Machine-learning estimates, not calculations

Formula & Case & Functional & Migration barrier [eV] \\
\hline
3C-carborundum & interstitial iron diffusion, singly positive & ML-predicted HSE06 hybrid DFT & 2.47 \\